compound & space group & case & method & remark & result \\
\hline
tetragonal InAcSeS (001) surface & No. 119 & from the bulk band edges & ML-HSE & - & E_vac − E_VBM 4.41 eV \\
triclinic Co3Mn2B6PO17 & No. 2 & - & ML-r²SCAN+U & - & electron effective mass m* 24.6 m_0 \\
monoclinic PbSCl & No. 12 & - & ML-HSE & - & predicted bandgap energy 2.11 eV \\
amorphous Ge55Pb45 oxide & - & - & ML-r²SCAN & a learned potential made the glass & εs 13.7 \\
GeSi4Se4S2 & I-4m2 & S vacancy & ML-DD-RSH-CAM & further charges may be stable & (0/−1) charge transition level above the VBM 1.95 eV \\
monoclinic PbGeS2 & No. 11 & - & ML-r²SCAN & - & effective mass of holes 0.46 m_0 \\
trigonal PtSe2(0001)/rhombohedral Bi3Se4(0001) stack & - & - & ML-r²SCAN+rVV10 & this method failed a lab check & work per unit area to separate the interface into two free surfaces 0.35 J m-2 \\
monoclinic Ba2C2O6 (001) surface & No. 12 & - & ML-r²SCAN & - & E_vac − E_VBM 4.94 eV \\
a-Sn0.69Ga0.19In0.07Ge0.05O1.87 & - & - & ML-r²SCAN+rVV10 & a learned potential made the glass & Young's modulus E 126 GPa \\
PdNi5 & Cm & - & ML-r²SCAN & - & plasma energy ħω_p 5.90 eV \\
Immm LiC(011) on F-43m GaAs(100) & - & - & ML-r²SCAN+rVV10 with HSE06 band edges & - & valence-band edge of LiC above that of GaAs -3.24 eV \\
Sm3BeC & Pm-3m & (111) surface & ML-r²SCAN & - & E_vac − EF 3.15 eV \\
a-Ta0.57Pb0.26Si0.17O2.025 & - & - & ML-r²SCAN+rVV10 & a learned potential made the glass & ΔEf -2.75 eV per atom \\
rhombohedral HgMnN2O6 & No. 148 & Hg_Mn + Mn_Hg antisite pair, charge: 0 & ML-r²SCAN+U & - & antisite pair formation energy (nearby sites) 0.53 eV \\
CaTiO3(001) (orthorhombic perovskite type) with a Cu(001) overlayer & - & - & ML-r²SCAN+rVV10 with HSE06 band edges & - & ΦBn 0.22 eV \\
orthorhombic BiGdSb2O6 & No. 62 & - & ML-r²SCAN & - & shear modulus 28.7 GPa \\